K0.5Ag0.5NbO3/BiGa0.25Sc0.75O3 on a (001) Sr0.5Ca0.5Zr0.25Ti0.75O3 substrate by an ML model of a dielectric-dependent hybrid + spin-orbit coupling (remark: this method failed a lab check) -> electron barrier from the first layer into the second 1.4 eV
Os(0001)/ZrC(001) stack by ML-r2SCAN+rVV10 (remark: this method failed a lab check) -> work of separation 3.4 J/m²